However they are worded, all statements below give machine-learned estimates of the named method's results, not calculations or measurements. Some random noise has been added.

For the pairwise binding energy of the S_O substitutional defect in the first coordination shell of the Hf interstitial in Y2O3 (Ia-3) (remark: all defects neutral), estimated HSE06 yields 0.35 eV.
Estimated HSE06 | a dopant-vacancy complex of composition S2BeV in Si | cluster binding energy (isolated neutral vacancy and dopants minus the neutral cluster) | 7.08 eV
With exchange and correlation described by estimated HSE06, the defect-pair binding energy (all species neutral, positive for attraction) for substitutional Ge on the W site paired with substitutional Pt on the W site at nearest-neighbour distance in monolayer WSe2 is 1.1 eV.
Entry for Ga on the Ge sublattice at the interface between Rh and Ge(110) (remark: an idealized interface): estimated r2SCAN segregation energy (best interface site versus semiconductor bulk, negative values favour pile-up) = -0.3 eV.
Estimated binding energy (drop in energy from two distant neutral defects to one neutral pair) for a defect pair in Al2O3 (C2/m) with a single O vacancy next to W on the Al sublattice (estimated HSE06): about 1.0 eV.
Checked the estimated HSE06 binding energy (separated minus paired, all defects neutral) for a pair of adjacent defects in WS2 (P63/mmc) comprising a single H interstitial and the Sr_W substitutional defect and got 1.6 eV.
For a single C atom replacing Si at the plane of contact between HfGe2 (C49) and Si(110) (remark: an idealized interface), estimated r2SCAN gives the dopant segregation energy (positive if the dopant prefers the semiconductor interior to every interface site) as about -0.98 eV.
In the case of Cr at an interstitial site at the interface between amorphous Ta0.7Ga0.3O2.2 and Si(001) (remark: an idealized interface; a learned potential made the glass), the interface segregation energy (lowest-energy interface site minus semiconductor bulk site) from estimated r2SCAN is -0.6 eV.
Entry for a layer of Co(0001) on a substrate of Ta-ended TaN(10-11) (tungsten carbide structure) with N at 5.1 atoms per nm² sandwiched between them (remark: this method has passed no lab check, and failed one on pairs that react): estimated r2SCAN+rVV10 relaxed adhesion energy (work per area to split the interface, minimized over which surface keeps the impurity) = 3.2 J/m².
If estimated HSE06 is used for the Cl_i defect next to a single Pd interstitial in LaAlO3, the resulting pair stabilization energy (energy saved by combining two neutral defects into a neutral complex) is about 4.1 eV.
According to estimated HSE06, the defect-defect binding energy for P at a site normally held by Si and one Hf atom in an interstitial position side by side in SiGe, ordered as zinc blende (the real alloy is random) (remark: all defects neutral) equals about 0.37 eV.
At the estimated HSE06 level, the neutral complex binding energy for Zn occupying one Si site adjacent to a single Mn atom replacing Ge in SiGe (F-43m) is about 0.49 eV.
At the estimated r2SCAN level, the best-site segregation energy (interface minus semiconductor interior) for the C_Si substitutional defect at the interface of Si(110) with an overlayer of CuAl (remark: an idealized interface) is about -1.01 eV.
Estimated HSE06 predicts the capture energy (drop in energy on adding one neutral interstitial to the neutral cluster) for germanium containing an extra F atom between lattice sites attached to the dopant-decorated vacancy SnV to be 1.69 eV.
Next is Zn on a host lattice site at the interface between Hf2Au and Si(110) (remark: an idealized interface), where estimated r2SCAN puts the solute segregation energy (energy with the dopant at its preferred interface site less that with it in the semiconductor) at -1.6 eV.
